Surrogate-model predictions

ML-predicted r2SCAN+rVV10 gives a ScSi (010) (Cmcm)/Sr₂Si (100) (Pnma) junction (remark: this method failed a lab check: work of separation) a work of separation W_sep of 0.8 J/m2.
ML-predicted r2SCAN+rVV10 predicts that a Ga₂O₃ (01-12) (R-3c)/LaAlO₃ (11-20) (R-3c) junction has a work of separation W_sep of 1.3 J/m2.
ML-predicted r2SCAN+rVV10 gives a TiSb₂ (110) (I4/mcm)/NbN (10-10) (P-6m2) junction a work of separation W_sep of 2 J/m2.
ML-predicted r2SCAN+rVV10 predicts that a TaAs (001) (I4₁md)/Zr₃GeO₈ (101) (I-42m) junction (remark: this method failed a lab check: work of separation) has a work of separation W_sep of 0.4 J/m2.
ML-predicted r2SCAN+rVV10 gives a Mo₃Si (100) (Pm-3n)/OsAl₂ (001) (I4/mmm) junction (remark: this method failed a lab check: work of separation) a work of separation W_sep of 3.6 J/m2.
ML-predicted r2SCAN+rVV10 gives a BeSe (110) (F-43m)/BN (110) (F-43m) junction a work of separation W_sep of 1 J/m2.
ML-predicted r2SCAN+rVV10 gives a Mg (10-10) (P6₃/mmc)/Ti₅Al₂C₃ (0001) (R-3m) junction a work of separation W_sep of 2.8 J/m2.
ML-predicted r2SCAN+rVV10 predicts that Fm-3m GeTe(100) on I-4 ZnIn2Te4(100) has a work of separation W_sep of 0.3 J/m2.
ML-predicted r2SCAN+rVV10 predicts that a Nb₃Te (111) (Pm-3n)/MoS₂ (0001) (P6₃/mmc) junction (remark: this method failed a lab check: work of separation) has a work of separation W_sep of 1.3 J/m2.
ML-predicted r2SCAN+rVV10 gives a MnF₂ (100) (P4₂/mnm)/XeF₄ (10-2) (P2₁/c) junction a work of separation W_sep of 0.8 J/m2.
ML-predicted r2SCAN+rVV10 predicts that a TiRu (110) (Pm-3m)/Sb (01-15) (R-3m) junction has a work of separation W_sep of 2.4 J/m2.
ML-predicted r2SCAN+rVV10 gives I4/mcm Ta2B(001) on Im-3 IrP3(100) (remark: this method failed a lab check: work of separation) a work of separation W_sep of 4.3 J/m2.
ML-predicted r2SCAN+rVV10 predicts that a W (111) (Im-3m)/TaC (100) (Fm-3m) junction has a work of separation W_sep of 3.4 J/m2.
ML-predicted r2SCAN+rVV10 predicts that a CoB (001) (Pnma)/Ag₂ZnSnS₄ (103) (I-42m) junction (remark: this method failed a lab check: work of separation) has a work of separation W_sep of 2.4 J/m2.
ML-predicted r2SCAN+rVV10 gives a MnGa (001) (P4/mmm)/Tl (10-10) (P6₃/mmc) junction a work of separation W_sep of 1.9 J/m2.
ML-predicted r2SCAN+rVV10 predicts that a Ta₂C (0001) (P-3m1)/LuPd (111) (Pm-3m) junction has a work of separation W_sep of 3.5 J/m2.
ML-predicted r2SCAN+rVV10 gives a Pt (100) (Fm-3m)/TaB₂ (10-12) (P6/mmm) junction a work of separation W_sep of 5.3 J/m2.
ML-predicted r2SCAN+rVV10 gives P4/mmm NbIr(101) on F-43m CdTe(100) (remark: this method failed a lab check: work of separation) a work of separation W_sep of 1.6 J/m2.
ML-predicted r2SCAN+rVV10 predicts that a Ta₂GaC (0001) (P6₃/mmc)/Zr₂Ni (211) (I4/mcm) junction has a work of separation W_sep of 4.5 J/m2.
ML-predicted r2SCAN+rVV10 gives a ScPt₃ (110) (Pm-3m)/SrPd₂ (111) (Fd-3m) junction a work of separation W_sep of 2.7 J/m2.
ML-predicted r2SCAN+rVV10 predicts that Cmcm YSi(001) on P4/mmm TiAl(110) has a work of separation W_sep of 2.2 J/m2.
ML-predicted r2SCAN+rVV10 predicts that an Ag₅SbS₄ (010) (Cmc2₁)/SrMg₂As₂ (0001) (P-3m1) junction has a work of separation W_sep of 0.5 J/m2.
ML-predicted r2SCAN+rVV10 gives an YCu₅ (0001) (P6/mmm)/Ti₃Al (0001) (P6₃/mmc) junction a work of separation W_sep of 4 J/m2.
ML-predicted r2SCAN+rVV10 gives a Ca₂PI (10-14) (R-3m)/BeO (11-20) (P6₃mc) junction a work of separation W_sep of 0.5 J/m2.
ML-predicted r2SCAN+rVV10 predicts that Pb (001) on ε-TaN-structured TaN (11−20) (remark: this method has passed no lab check, and failed one on pairs that react) has a work of separation W_sep of 0.8 J/m2.
ML-predicted r2SCAN+rVV10 gives a CuTe (001) (Pmmn)/CaI₂ (0001) (P-3m1) junction (remark: this method failed a lab check: work of separation) a work of separation W_sep of 0.2 J/m2.
ML-predicted r2SCAN+rVV10 predicts that a Ni₂Ge (101) (Pnma)/CaGa₄O₇ (100) (C2/c) junction (remark: this method failed a lab check: work of separation) has a work of separation W_sep of 1.7 J/m2.
ML-predicted r2SCAN+rVV10 gives a LaCd (100) (Pm-3m)/NbRh₃ (110) (Pm-3m) junction a work of separation W_sep of 4.2 J/m2.
ML-predicted r2SCAN+rVV10 predicts that P4132 Nb3Al2C(110) on I4/mmm Pt2Si(100) has a work of separation W_sep of 3.8 J/m2.
ML-predicted r2SCAN+rVV10 gives a Cr₃Si (110) (Pm-3n)/RuAl₂ (111) (Fddd) junction (remark: this method failed a lab check: work of separation) a work of separation W_sep of 4.4 J/m2.
ML-predicted r2SCAN+rVV10 predicts that a ZrSiO₄ (100) (I4₁/amd)/Si₃N₄ (11-20) (P6₃/m) junction has a work of separation W_sep of 1.4 J/m2.
ML-predicted r2SCAN+rVV10 gives P21/c Co2Al9(101) on Cmcm DyCl3(001) (remark: this method failed a lab check: work of separation) a work of separation W_sep of 0.6 J/m2.